Surrogate-model predictions

Pm-3m NdHg(111) on P4/mmm CoPt(001) was studied in ML-predicted r2SCAN+rVV10, where its interface separation energy equals 3.55 J m⁻².

I4/mmm Sr2ZnN2(001) on Pnma MoO3(100) was studied in ML-predicted r2SCAN+rVV10, where its interface separation energy equals 1.12 J m⁻².

a film of ScPt(110) [Pm-3m] on Nb(110) [Im-3m] was studied in ML-predicted r2SCAN+rVV10, where its interface separation energy equals 3.66 J m⁻².

Cmmm Nb5B6(010) on P6/mmm TaB2(10-11) was studied in ML-predicted r2SCAN+rVV10, where its interface separation energy equals 4 J m⁻².

a film of CaF2(111) [Fm-3m] on Ge(100) [Fd-3m] was studied in ML-predicted r2SCAN+rVV10, where its interface separation energy equals 0.35 J m⁻².

Within ML-predicted r2SCAN+rVV10, a film of InSe(0001) [R3m] on Pr2O2S(0001) [P-3m1] is found to have an interface separation energy of 0.5 J m⁻².

a film of TaN(10-10) [P-62m] on PrN(100) [Fm-3m] was studied in ML-predicted r2SCAN+rVV10 (remark: this method failed a lab check: work of separation), where its interface separation energy equals 2.47 J m⁻².

a film of BaNbO3(110) [Pm-3m] on LaSn3(110) [Pm-3m] was studied in ML-predicted r2SCAN+rVV10, where its interface separation energy equals 1.03 J m⁻².

Within ML-predicted r2SCAN+rVV10, a film of Sc5Si3(10-10) [P63/mcm] on PtSe2(0001) [P-3m1] is found to have an interface separation energy of 1.91 J m⁻².

a film of ZrNi3(10-10) [P63/mmc] on YZn(110) [Pm-3m] was studied in ML-predicted r2SCAN+rVV10, where its interface separation energy equals 3.72 J m⁻².

a film of TiRe(100) [Pm-3m] on MgSb2O6(001) [P42/mnm] was studied in ML-predicted r2SCAN+rVV10 (remark: this method failed a lab check: work of separation), where its interface separation energy equals 4.8 J m⁻².

Within ML-predicted r2SCAN+rVV10, Pm-3m LaCd(100) on P41212 MgAs4(101) (remark: this method failed a lab check: work of separation) is found to have an interface separation energy of 2.72 J m⁻².

a film of TiO(20-1) [C2/m] on MoSe2(0001) [P63/mmc] was studied in ML-predicted r2SCAN+rVV10 (remark: this method failed a lab check: work of separation), where its interface separation energy equals 0.98 J m⁻².

Within ML-predicted r2SCAN+rVV10, a film of SrNbO3(100) [Pnma] on Pb2ZrTiO6(100) [I4mm] [perovskite (110)] (remark: this method failed a lab check: work of separation) is found to have an interface separation energy of 2.06 J m⁻².

Cmcm BaPd(010) on Fm-3m NaI(100) was studied in ML-predicted r2SCAN+rVV10 (remark: this method failed a lab check: work of separation), where its interface separation energy equals 0.42 J m⁻².

Within ML-predicted r2SCAN+rVV10, a film of Mg(0001) [P63/mmc] on W2B(211) [I4/mcm] is found to have an interface separation energy of 2.97 J m⁻².